ML-r2SCAN+U gives Cd11O2(AsO4)6 (space group P-1) a predicted E_gap of 1.95 eV.
ML-r2SCAN+rVV10 with HSE06 band edges gives the Pd(100)–ML GaS interface (remark: this method failed a lab check) an electron Schottky barrier of 1.15 eV.
ML-r²SCAN gives Hf2Zr2Hg2C3 (hafnium zirconium mercury carbide) (space group Cmc21) a K_0 of 143 GPa.
ML-r2SCAN+rVV10 predicts that the (101) facet of Cr-Ti compound Cr3Ti2 (space group I4/mmm) has a work function of 3.83 eV.
ML-r²SCAN gives a neutral sulfur vacancy defect (Vac(S)) in parkerite-type Rh3Bi2S2 (S-rich) a defect formation enthalpy ΔH_f of 2.37 eV.
ML-r2SCAN+rVV10 gives a-Zr–Al–Ta–O (14.5 at.% Zr, 13.8 at.% Al, 6.2 at.% Ta and 65.4 at.% O) (remark: a learned potential made the glass) a volumetric mass density of 5.35 g/cc.
ML-r2SCAN+rVV10 gives La2ZrS5 (lanthanum zirconium sulfide) (space group Pnma) an isotopically pure average lattice thermal conductivity at room temperature (r2SCAN, BTE) of 2.41 W m⁻¹ K⁻¹.
ML-r²SCAN predicts that La2Cu4Ir3Si (lanthanum copper iridium silicide) (space group P-4m2) has a K_0 of 144 GPa.